Calculated results with some random noise added

With approximate HSE06, we obtain for N on O's site next to a vacancy of O in ferroelectric orthorhombic HfO2 (remark: a level of N_O–v_O may be missing) a binding energy of the neutral pair of 2.65 eV.
Calculations on the Mg_Ga-Zn_Ga complex in wurtzite GaN with approximate HSE06 yield a binding energy when E_F lies at mid-gap of -0.67 eV.
With approximate HSE06, we obtain for the 1NN complex of the O interstitial with N substituting for C in 4H-SiC (space group P63mc) a E_B (neutral) of 1.2 eV.